Estimates, from a fitted model

# ML-estimated highest phonon frequency [cm⁻¹]; ML-estimated enthalpy of formation [eV per atom]; ML-estimated thermal conductivity [W/(cm K)]; ML-estimated linear thermal expansion coefficient [10⁻⁶/K]
LiRu12 | 302 0.02 0.57 7.8
Cu4S3 | 369 -0.26 0.0240 15.0
RbZnC2 | 1794 0.11 0.0425 20.8
Li4CeBi3PdW | 407 -0.50 0.0126 18.8
Cs2LiMo(CSb)6 | 1307 0.22 0.0212 19.1
BMgO2 | 1297 -2.84 0.122 9.5
Zr(TeO4)2 | 906 -1.79 0.056 4.9
NiS1.82Se0.18 | 457 -0.42 0.0402 12.0
Ti0.1Zr0.9C0.91 | 580 -1.05 0.265 7.1
Mn0.95Fe0.05FSe3 | 360 -0.87 0.0140 16.8
cubic GeNi0.49Co0.51 [P2_13] | 302 -0.25 0.124 13.5
SrLuAgS3 | 280 -1.81 0.0127 13.7
K3As0.08P0.92 | 188 -0.41 0.0111 39.6
MgPd2S6W | 497 -0.69 0.0362 11.9
Co0.2Mg0.8V2O6 | 984 -2.48 0.0309 8.9
EuAlSiH | 959 -0.53 0.052 14.7
Mg2As1.37P0.63O7 | 1149 -2.42 0.0377 7.1
tetragonal AgPI6 [P4_2/mcm] | 291 -0.17 0.00490 28.7
Ta9Cr3S19 | 428 -1.21 0.0331 11.2
Li2AlTeO4F3 | 900 -2.58 0.0263 16.2
BaCoGe4N7 | 901 -0.40 0.054 7.4
Na2CuO2 | 599 -1.35 0.0421 21.2
AgCN0.8As0.2O | 2054 -0.27 0.0076 21.8
Ba2NbCr6InO15 | 766 -2.58 0.0232 8.6